Machine-learning estimates for real and hypothetical materials (not calculations):

At the ML-r²SCAN level, La5WRu6 (space group Cmmm, orthorhombic) shows a width of the hyperbolic region of 0.00 eV.